ML-r²SCAN predicts that H3 La3 Se2 Sn2 (space group I2₁3, no. 199) has an electronic contribution to the dielectric constant from r2SCAN of 13.

ML-HSE predicts that Mg2 Mo3 O12 Tl2 (space group C2/m, no. 12) has an electronic part of the relative permittivity (ε_el) of 3.4.

ML-HSE06, on the structure from r2SCAN gives Mg2 N4 Sr1 W1 (space group P4₂/mnm, no. 136) an electronic part of the relative permittivity (ε_el) of 4.6.

ML-PBE0 gives Br6 Li2 Pb1 (space group P3̄1m, no. 162) an electronic part of the relative permittivity (ε_el) of 4.1.

ML-r²SCAN predicts that O8 V2 W1 (space group Pmmn, no. 59) has an electronic part of the relative permittivity (ε_el) of 5.6.

ML-r²SCAN predicts that TlBiSe2 (space group P63/mmc) has an electronic part of the relative permittivity (ε_el) of 15.

ML-r2SCAN0 predicts that SrMoO4 (space group I-4m2) has an electronic part of the relative permittivity (ε_el) of 2.7.

ML-HSE predicts that Ca3 O7 Po2 (space group I4/mmm, no. 139) has an electronic part of the relative permittivity (ε_el) of 5.6.